Neural-network predictions for possibly hypothetical materials (not first-principles results).

| Formula | Space group | Functional | Modulus of rigidity [GPa] |
|---|---|---|---|
| tetragonal BiCuTi3 | No. 129 | ML-r²SCAN | 34 |
| orthorhombic BiZnZr2 | No. 38 | ML-r²SCAN | 56 |
| orthorhombic LiRbCsPO4 | No. 62 | ML-r2SCAN+D4 | 20 |
| orthorhombic AlK2O2S | No. 63 | ML-r2SCAN+rVV10 | 21 |